Surrogate-model predictions

| Formula | Method | Work of separation [J/m²] |
|---|---|---|
| P4/nmm TaMoN(001) on Pnma PtSi(011) | ML-estimated r2SCAN+rVV10 | 1.8 |